Q: What does ML-r2SCAN+U give for Ti2Al6In2AgNO18 (P4bm)?
A: The mh (∥ ab) is 4 mₑ.

Task: estimate the ML-r2SCAN+rVV10 result for Ra2Sr2Bi2S (I4/mmm).
Answer: mh (∥ ab) 0.9 mₑ